- Mn5O24Pb7SrTi3 (Cmc21): ML-r²SCAN+U hole mass 3.8 m_e
- Ca3O8Ta2 (Cmce): ML-r²SCAN hole mass 4.8 m_e